Estimated by a model fitted to DFT

Q: What does estimated r2SCAN give for N hopping via vacancies in HfO2 (Pca21) (polar orthorhombic, on O's site, paired with a vacancy of O, charge +3)?
A: The hopping barrier for long-range diffusion is 1.26 eV.

Q: What does ML-predicted r2SCAN give for Sn_C bound to a nearest-neighbour C vacancy carrying total charge -1 in 4H-SiC?
A: The hopping barrier for long-range diffusion is 5.11 eV.

Task: estimate the ML-r2SCAN result for the +1 state of vacancy-mediated Cl_O (V_O partner) in TiO2 (P42/mnm) (rutile).
Answer: migration barrier 2.22 eV